Estimates, from a fitted model

Table. ML-estimated thermal conductivity [W/(cm K)].
Fe2Si3, 0.106
Ca3Sn2B4, 0.121
Rb2CdP2O7, 0.0138
MgPGeSb, 0.067
Tb2Ti1.4Zr0.6O7, 0.0160
RbMg2Ag5Te5, 0.00304
Bi0.5Na0.5Ti0.63Zr0.37O3, 0.0138
NaFe3I4O6, 0.0218
CsIr2Br7, 0.0074
RbAg5Te3, 0.00193
Mo4.2Re0.8Si3, 0.130
beryllium arsenide, 0.162
Zr1.12Rh0.98Sb0.63Ga0.27, 0.053
TeCuSbCl2, 0.0081
Lu2C2O7, 0.0363
Ca2YbB2ClO6, 0.0384
AlTe3, 0.0139
PtO0.05Se1.95 (P-3m1, No. 164), 0.0441
TiSe1.84S0.16, 0.0266
RbPrTe2, 0.0153
LiY0.2Lu0.8F4 (I4_1/a, No. 88), 0.0400
Al6In4CoTe5, 0.068
TbLiSb, 0.100
Rh3Ni3Sb4, 0.157
Ni3Sb2O2, 0.189
Al7P11Sr6, 0.0361
Cd0.3Sr0.7F2, 0.0217
EuInBr3, 0.0062
BaIn2SiSe6, 0.0054
AgKI2, 0.00409
ZnP, 0.0311
gallium monoiodide, 0.0113